Note: every value here is a machine-learned estimate of the named method's result; none was calculated or measured. Some random noise has been added.

The estimated HSE06 result for the association energy (neutral pair from neutral constituents, > 0 is attractive) of the C-Cu pair (C(O)–Cuᵢ) in bixbyite In₂O₃ (Ia-3, No. 206) is about 1.92 eV.
For the E_bind for neutral defects (isolated defects minus complex) for the O-Fe pair (O_N–Fe_i) in AlN, the estimated HSE06 value is 1.00 eV.
Property: binding energy of the complex (isolated defects minus complex) for neutral defects; system: the (Fe_Si–Mn_i) defect complex in beta-Si3N4; estimated HSE06 value: 5.28 eV.
For the binding energy (energy cost of separating the pair) for neutral pair from neutral constituents for Ca on Be's site next to interstitial Pd in wurtzite BeO (P63mc), the estimated HSE06 value is about 0.7 eV.
Estimated association energy (positive = bound) for neutral defects for Co on Ga's site next to Sb on Ga's site in β-Ga2O3 (C2/m) (estimated HSE06): about 0.7 eV.
Question: For a Nb–Cu defect pair (Nb_i–Cu_i) in 4H-CSi, what is the complex binding energy (neutral pair from neutral constituents, isolated defects minus complex) in estimated HSE06? Answer: 1.3 eV.
Within the estimated HSE06 approximation, the neutral-state binding energy for N on the Se sublattice as a nearest neighbour of Be substituting for W in ML WSe2 takes the value about 1.2 eV.
At the estimated HSE06 level, the E$_{bind}$ (positive = bound) for neutral pair from neutral constituents for a vacancy of Cd next to As on Te's site in zinc-blende CdTe (F-43m) is -0.5 eV.
For a system consisting of the Bi_O-Li_Sn complex in rutile tin(IV) oxide, the estimated HSE06 binding energy (> 0 is attractive) for neutral defects is about 8.0 eV.
The estimated HSE06 prediction for the pair binding energy (neutral charge states, negative if unbound) of the Sb_Mo substitutional defect directly beside an extra H atom on the monolayer in ML MoTe2 is 1.31 eV.
